Calculated results with some random noise added

cubic C (Fd-3m, No. 227), nitrogen–vacancy centre (NC–VC)
functional: approximate HSE06 hybrid DFT
binding energy (positive if they attract) (between neutral defects): 4.35 eV

monoclinic HfO2, Hf-site Ba next to Hf-site Mg (BaHf–MgHf)
functional: approximate HSE06 hybrid DFT
remark: the host may rearrange around Ba_Hf–Mg_Hf(0); the host may rearrange around Ba_Hf(0)
binding energy (positive if they attract) (between neutral defects): 1.9 eV

alpha-quartz SiO2, Si-site Ge next to a Si vacancy (GeSi–VSi)
functional: approximate HSE06 hybrid DFT
remark: Ge_Si–v_Si(-1) may not be converged; Ge_Si–v_Si can rearrange into a lower defect
binding energy (positive if they attract) (Ge_Si(0) + v_Si(-1) → Ge_Si–v_Si(-1)): 1.07 eV

wurtzite GaN (P63mc), Sc on Ga's site next to interstitial N
functional: approximate HSE06 hybrid DFT
binding energy (positive if they attract) (between neutral defects): 0.98 eV

rhombohedral AlLaO3, La-site Sr next to La-site Sr (SrLa–SrLa)
functional: approximate HSE06 hybrid DFT
remark: the host may rearrange around Sr_La–Sr_La(+1)
binding energy (positive if they attract) (Sr_La(0) + Sr_La(+1) → Sr_La–Sr_La(+1)): 0.21 eV

wurtzite AlN (P63mc), Be on Al's site next to a vacancy of Al
functional: approximate HSE06 hybrid DFT
remark: Be_Al–v_Al can rearrange into a lower defect; v_Al can rearrange into a lower defect
binding energy (positive if they attract) (Be_Al(-1) + v_Al(-1) → Be_Al–v_Al(-2)): -0.06 eV

θ-Al2O3 (C2/m, No. 12), O-site F next to Al-site Ga (FO–GaAl)
functional: approximate HSE06 hybrid DFT
binding energy (positive if they attract) (Fermi level at mid-gap): -0.47 eV

beta-Ga2O3 (C2/m), Ca on Ga's site next to a vacancy of O
functional: approximate HSE06 hybrid DFT
binding energy (positive if they attract) (Ca_Ga(-1) + v_O(0) → Ca_Ga–v_O(-1)): 0.59 eV

cubic Sc2O3 (Ia-3), Al on Sc's site next to a vacancy of O
functional: approximate HSE06 hybrid DFT
binding energy (positive if they attract) (between neutral defects): 0.01 eV

beta-Si3N4, Si-site Hf next to Si-site Mg (HfSi–MgSi)
functional: approximate HSE06 hybrid DFT
binding energy (positive if they attract) (Hf_Si(0) + Mg_Si(-1) → Hf_Si–Mg_Si(-1)): 0.24 eV

cubic Y2O3 (Ia-3), Zr on Y's site next to interstitial O
functional: approximate HSE06 hybrid DFT
binding energy (positive if they attract) (Zr_Y(+1) + O_i(-2) → Zr_Y–O_i(-1)): 0.55 eV

Si, C in an interstitial position next to C in an interstitial position (C_i–C_i)
functional: approximate HSE06 hybrid DFT
binding energy (positive if they attract) (C_i(-1) + C_i(0) → C_i–C_i(-1)): 3.38 eV